Surrogate-model predictions

{"compound": "palladium diarsenide (110)/rubidium hexachlorotellurate (110)", "method": "surrogate r2SCAN+rVV10", "remark": "this method failed a lab check: work of separation", "work of interfacial separation [J m-2]": 0.3}
{"compound": "rhodium(111) bonded to scheelite-type calcium molybdate (001)", "method": "surrogate r2SCAN+rVV10", "remark": "this method failed a lab check: a work of adhesion's change between two substrates", "work of separation (WoS) [J m-2]": 1}
{"compound": "bismuth ruthenate (100)/rhombohedral gallium oxide (01-12)", "method": "surrogate r2SCAN+rVV10", "remark": "this method failed a lab check: work of separation", "work of interfacial separation [J m-2]": 1.5}
{"compound": "strontium(111) bonded to rhombohedral perovskite-type lanthanum aluminate (10−10)", "method": "surrogate r2SCAN+rVV10", "remark": "this method failed a lab check: a work of adhesion's change between two substrates", "work of separation (WoS) [J m-2]": 0.9}
{"compound": "tin dioxide (100)/iridium trifluoride (01-12)", "method": "surrogate r2SCAN+rVV10", "work of interfacial separation [J m-2]": 1.7}
{"compound": "cobalt distannide (100)/Sr2ZnN2(110)", "method": "surrogate r2SCAN+rVV10", "remark": "this method failed a lab check: work of separation", "work of interfacial separation [J m-2]": 1.1}
{"compound": "Pd4Se(110)/barium oxide (100)", "method": "surrogate r2SCAN+rVV10", "remark": "this method failed a lab check: work of separation", "work of interfacial separation [J m-2]": 1.3}
{"compound": "trivanadium silicide (100)/scandium trialuminide (100)", "method": "surrogate r2SCAN+rVV10", "work of interfacial separation [J m-2]": 3.5}
{"compound": "lithium zinc nitride (110)/indium arsenide (110)", "method": "surrogate r2SCAN+rVV10", "work of interfacial separation [J m-2]": 0.9}
{"compound": "hafnium diboride (10-11)/silver(100)", "method": "surrogate r2SCAN+rVV10", "work of interfacial separation [J m-2]": 2.5}
{"compound": "trinickel diselenide (10-11)/hafnium(10-11)", "method": "surrogate r2SCAN+rVV10", "work of interfacial separation [J m-2]": 3.4}
{"compound": "Mo2GaC(0001)/TbNiSb(110)", "method": "surrogate r2SCAN+rVV10", "remark": "this method failed a lab check: work of separation", "work of interfacial separation [J m-2]": 3.3}
{"compound": "I41/amd TiO2(101) on Pm-3m Sr3BiN(110)", "method": "surrogate r2SCAN+rVV10", "work of interfacial separation [J m-2]": 1.1}
{"compound": "osmium(0001) bonded to Hf-terminated orthorhombic perovskite-type strontium hafnate (010)", "method": "surrogate r2SCAN+rVV10", "remark": "this method failed a lab check: a work of adhesion's change between two substrates", "work of separation (WoS) [J m-2]": 1.6}
{"compound": "NdCd(100)/Ta2GaC(0001)", "method": "surrogate r2SCAN+rVV10", "work of interfacial separation [J m-2]": 3.2}
{"compound": "cobalt distannide (110)/tetragonal germanium dioxide (101)", "method": "surrogate r2SCAN+rVV10", "remark": "this method failed a lab check: work of separation", "work of interfacial separation [J m-2]": 1.1}
{"compound": "Y2BiO2(101)/silica(100) (I-42d)", "method": "surrogate r2SCAN+rVV10", "remark": "this method failed a lab check: work of separation", "work of interfacial separation [J m-2]": 1.8}
{"compound": "NaInSe2(01-12)/tellurium dioxide (100)", "method": "surrogate r2SCAN+rVV10", "work of interfacial separation [J m-2]": 0.4}
{"compound": "platinum(111)/titanium disilicide (010) (Cmcm)", "method": "surrogate r2SCAN+rVV10", "work of interfacial separation [J m-2]": 4.9}
{"compound": "calcium pyroniobate (110)/hafnium triselenide (10-1)", "method": "surrogate r2SCAN+rVV10", "work of interfacial separation [J m-2]": 0.7}
{"compound": "neodymium hexaboride (111)/ThRh3(111)", "method": "surrogate r2SCAN+rVV10", "work of interfacial separation [J m-2]": 3.8}
{"compound": "molybdenum disilicide (101)/BaNb4O6(001)", "method": "surrogate r2SCAN+rVV10", "work of interfacial separation [J m-2]": 1.5}
{"compound": "F-43m CuI(110) on I-42d ZnSnAs2(101)", "method": "surrogate r2SCAN+rVV10", "work of interfacial separation [J m-2]": 0.5}
{"compound": "SmRh(110)/VTc(110)", "method": "surrogate r2SCAN+rVV10", "work of interfacial separation [J m-2]": 3.7}
{"compound": "lanthanum hexaboride (111)/Pd3Sn(111)", "method": "surrogate r2SCAN+rVV10", "work of interfacial separation [J m-2]": 2.6}
{"compound": "niobium monoxide (100)/titanium disulfide (0001)", "method": "surrogate r2SCAN+rVV10", "remark": "this method failed a lab check: work of separation", "work of interfacial separation [J m-2]": 2.2}
{"compound": "tantalum monoboride (111)/Ho2O2Se(01-11)", "method": "surrogate r2SCAN+rVV10", "remark": "this method failed a lab check: work of separation", "work of interfacial separation [J m-2]": 1.8}
{"compound": "AgMg(110) bonded to rock salt-type sodium fluoride (110)", "method": "surrogate r2SCAN+rVV10", "remark": "this method failed a lab check: a work of adhesion's change between two substrates", "work of separation (WoS) [J m-2]": 0.8}
{"compound": "Pm-3m Sc3InN(110) on P-62m NaO(10-10)", "method": "surrogate r2SCAN+rVV10", "remark": "this method failed a lab check: work of separation", "work of interfacial separation [J m-2]": 5.1}
{"compound": "I4/mmm In(101) on I-42d SiO2(100)", "method": "surrogate r2SCAN+rVV10", "remark": "this method failed a lab check: work of separation", "work of interfacial separation [J m-2]": 1.4}
{"compound": "silver subfluoride (01-11)/diniobium carbide (100)", "method": "surrogate r2SCAN+rVV10", "work of interfacial separation [J m-2]": 3}
{"compound": "Cu3Sn(001)/cadmium silicon arsenide (110)", "method": "surrogate r2SCAN+rVV10", "remark": "this method failed a lab check: work of separation", "work of interfacial separation [J m-2]": 1.2}